Note: every value here is a machine-learned estimate of the named method's result; none was calculated or measured. Some random noise has been added.

When an interface holding F impurities at 3.1e14 cm⁻² between NiAl(110) and olivine-type BeAl₂O₄(100) (remark: not checked against measurements) is treated with ML-predicted r2SCAN meta-GGA, the relaxed separation energy per unit area is 0.98 J/m².
If ML-predicted r2SCAN meta-GGA is used for Nb(110) bonded to wurtzite-type GaN(101̄0) with 5.3e14 atoms/cm² of H in between (remark: not checked against measurements), the resulting relaxed work of separation (impurity left on the energetically preferred surface) is 2.00 J/m².
The entry for Ta(110) on Al₂O₃(112̄0) (corundum type) with 5.6 atoms/nm² of B trapped beneath the film (remark: this method failed a lab check: a work of adhesion's change between two substrates) records the ML-predicted r²SCAN+rVV10 relaxed work of adhesion as 2.1 J/m².
Q: What is the ML-predicted r²SCAN+rVV10 work of adhesion (energy per area to part the interface into relaxed surfaces, leaving the impurity where the energy is lower) for the Nb(110)-on-matlockite-type LaOCl(001) interface carrying N impurities at 8.9e14 cm⁻² (remark: this method failed a lab check: a work of adhesion's change between two substrates)? A: 0.6 J/m².
Our ML-predicted r2SCAN meta-GGA estimate of the relaxed separation work for the Au(111)/FeB-type TiSi(001) interface with F at an areal density of 6.4 nm^-2 (remark: not checked against measurements) is about 0.8 J/m².
With ML-predicted r²SCAN+rVV10, the work of separation after relaxation for the CuPd(110)/rutile-type RuO₂(100) interface with a sheet density of 6.2e14 C atoms per cm² (remark: this method has passed no lab check, and failed one on pairs that react) is about 1.7 J/m².
If you need the work of adhesion (energy per area to part the interface into relaxed surfaces, leaving the impurity where the energy is lower) for an overlayer of Pd(001) on Pd-terminated delafossite-type PdCoO₂(0001) with N at 3/4 monolayer coverage at the buried interface (remark: this method has passed no lab check, and failed one on pairs that react), ML-predicted r²SCAN+rVV10 gives 2.5 J/m².
ML-predicted r2SCAN meta-GGA relaxed separation energy per unit area for FeB-type HfSi(210) covered first with Si impurities at 6.6e14 cm⁻² and then with Al₃Sc(111) (remark: not checked against measurements): 2.0 J/m².
The work of separation obtained with ML-predicted r²SCAN+rVV10 for anti-rutile-type Ti₂N(111) covered first with 2.12 ML of H and then with Bi(0001) (remark: this method has passed no lab check, and failed one on pairs that react) is 0.20 J/m².
Here the relaxed separation work (lower of the values for leaving the impurity on the film or on the substrate) for an interface holding S at an areal density of 6.2 nm^-2 between Al₃Sc(111) and rhombohedral trifluoride-type AlF₃(011̄2) (remark: this method failed a lab check: a work of adhesion's change between two substrates) is given by ML-predicted r²SCAN+rVV10 as 0.5 J/m².
The work of adhesion (energy per area to part the interface into relaxed surfaces, leaving the impurity where the energy is lower) obtained with ML-predicted r2SCAN meta-GGA for Rh(001) on HfO₂(001) (tetragonal zirconia type) with O at 0.56 monolayer coverage trapped beneath the film (remark: not checked against measurements) is about 0.9 J/m².
ML-predicted r²SCAN+rVV10 work of separation for a layer of Mo(110) on a substrate of HfO₂(100) (polar orthorhombic hafnia type) with 0.64 ML of N sandwiched between them (remark: this method failed a lab check: a work of adhesion's change between two substrates): 1.69 J/m².
The value we adopt for the ML-predicted r²SCAN+rVV10 relaxed adhesion energy (work per area to split the interface, minimized over which surface keeps the impurity) of the Cu(111)-on-SiO₂(101) (α-cristobalite type) interface carrying 9.8 atoms of Cl per square nanometre (remark: this method failed a lab check: a work of adhesion's change between two substrates) is 0.3 J/m².
